Estimated by a model fitted to DFT

surrogate HSE06 predicts that the Ta_Y substitutional defect with one Zn atom in place of a host Y atom as its nearest neighbour in bixbyite Y2O3 has a stabilization energy of the pair in Ta_Y(+2) + Zn_Y(0) → Ta_Y–Zn_Y(+2) of 0.5 eV.
ML-HSE06 gives He atom at an interstitial site in the +2 charge state in wurtzite AlN a migration barrier of 1.91 eV.
ML-estimated HSE06 predicts that the Si vacancy in the first coordination shell of a vacancy on the Hf sublattice in hafnon, HfSiO4 (remark: shallow levels aren't counted) has a +2/+1 thermodynamic level (from VBM) of 0.6 eV.
estimated HSE06 gives substitutional magnesium on the silicon sublattice next to a copper interstitial in 4H-SiC a binding energy (positive if they attract) (Fermi level at the valence band's top) of 0.6 eV.
estimated HSE06 gives Fe at a site normally held by Si and substitutional C on the N site side by side in β-Si3N4 a binding energy of the neutral pair of 1.22 eV.
ML-estimated HSE06 predicts that a single Te atom replacing Si with an interstitial Co atom as its nearest neighbour in Si-I has a binding energy (positive if they attract) (Te_Si(+2) + Co_i(+1) → Te_Si–Co_i(+3)) of -0.83 eV.
ML-predicted HSE06 predicts that a Cu atom at an interstitial site beside a P atom occupying a N site in wurtzite GaN (remark: shallow levels aren't counted) has a +2/+1 level, VBM-referenced of 0.66 eV.
estimated HSE06 predicts that As on O's site next to a vacancy of O in α-Al2O3 (R-3c) (remark: shallow levels aren't counted) has a transition level above valence band (+2/+1) of 2.64 eV.
ML-predicted HSE06 predicts that S occupying one O site with Re substituting for Zr as its nearest neighbour in monoclinic ZrO2 (remark: shallow levels aren't counted) has a transition level for 0/-1 relative to the VBM of 4.53 eV.
estimated HSE06 predicts that the Fe_Zn-Te_Se complex in zinc-blende ZnSe has a binding energy evaluated at mid-gap of 0.22 eV.
ML-estimated HSE06 gives a nearest-neighbor pair of a sodium atom occupying a silicon site and a lutetium atom occupying a silicon site in ZrSiO4 (I41/amd) a binding energy (positive if they attract) (Lu_Si(-1) + Na_Si(+1) → Lu_Si–Na_Si(0)) of 1.01 eV.
ML-HSE06 gives Ba on Hf's site next to interstitial Ni in monoclinic HfO2 a binding energy (positive if they attract) (between neutral defects) of 3.92 eV.
ML-predicted r2SCAN gives Mn migration by the vacancy mechanism in TaN (P-6m2) (WC-type, on N's site, paired with a vacancy of N) a diffusion barrier of 4.59 eV.
ML-HSE06 gives a complex of substitutional Li on the Ga sublattice and a C_i interstitial in β-Ga2O3 a binding energy of the -1 complex of 1.6 eV.
estimated HSE06 gives Sr in place of one Mg atom next to Ti at a Mg site in rock-salt MgO a charge-conserving binding energy for Sr_Mg(0) + Ti_Mg(0) → Sr_Mg–Ti_Mg(0) of 0.13 eV.
ML-predicted HSE06 gives a complex of the Ti_Hf substitutional defect and W substituting for Hf at nearest-neighbour separation in HfZrO4 (Pc) (an ordered alloy) (remark: shallow levels aren't counted) a -2/-4 thermodynamic level (from VBM) of 5.09 eV.
estimated HSE06 predicts that one F atom in place of a host As atom immediately neighbouring one Te atom in place of a host As atom in zinc-blende GaAs (F-43m) has a defect-pair binding energy for F_As(+2) + Te_As(+1) → F_As–Te_As(+3) of -0.35 eV.
surrogate HSE06 predicts that Ni at an interstitial site next to O occupying one N site in Si2N2O (Cmc21) (remark: shallow levels aren't counted) has a position of the -1/-3 level above the VBM of 6.24 eV.
ML-HSE06 predicts that the Se_S substitutional defect as a nearest neighbour of a single S atom replacing Mo in bulk 2H-MoS2 has a Fermi-level-dependent binding energy at mid-gap of 0.18 eV.
ML-estimated HSE06 gives Ga on W's site next to interstitial O in bulk 2H-WSe2 (remark: shallow levels aren't counted) a depth of the -1/-2 level below the CBM of 0.73 eV.
ML-HSE06 predicts that a Nb_Si substitution beside hafnium replacing a silicon atom in zinc-blende SiGe (F-43m) (an ordered alloy) has a pair binding energy at total charge 0 of 0.12 eV.
estimated HSE06 predicts that vanadium migration by the interstitial mechanism in GaSb (F-43m) (zinc-blende, charge 0) has a migration barrier of 0.97 eV.
ML-HSE06 predicts that a complex of a vacant O site and a single C atom replacing Be at nearest-neighbour separation in wurtzite BeO (remark: shallow levels aren't counted) has a transition level above valence band (+2/0) of 5.08 eV.